A fitted model's guesses (not simulated directly).

Calculations on Pb₄HIr₃O₁₃ (space group P-6m2, no. 187) with ML-r2SCAN yield a bulk modulus B0 of 150 GPa.
With ML-r2SCAN, we obtain for La₄NiAl₃ (space group P2₁/m, no. 11) a bulk modulus B0 of 46.7 GPa.
Calculations on SrMoO4 (space group I41/a) with ML-r²SCAN+rVV10 yield a bulk modulus B0 of 82 GPa.
With ML-r²SCAN+D4, we obtain for Li2CdSn (space group Fm-3m) a bulk modulus B0 of 41.6 GPa.
With ML-r²SCAN+rVV10, we obtain for AuGe (space group Cmcm, no. 63) a bulk modulus B0 of 84 GPa.
Calculations on SrBaCd (space group Pnma) with ML-r2SCAN yield a bulk modulus B0 of 16.5 GPa.
Calculations on Tb2Ni6GaAl9 (space group P3) with ML-r2SCAN yield a bulk modulus B0 of 125 GPa.
With ML-r²SCAN+rVV10, we obtain for Li₂HgS₂ (space group C2/m, no. 12) a bulk modulus B0 of 27.8 GPa.